Machine-learning estimates, not calculations

When the Zr-Li pair (Zr_Hf–Liᵢ) in ferroelectric orthorhombic hafnia is calculated with ML-predicted HSE, the binding energy of the complex (neutral defects, > 0 is attractive) is 0.29 eV.